ML-HSE06 hybrid DFT predicts that Zn$_{3}$Ge$_{2}$Se$_{2}$ (P2/c) has an estimated band gap of 0.52 eV.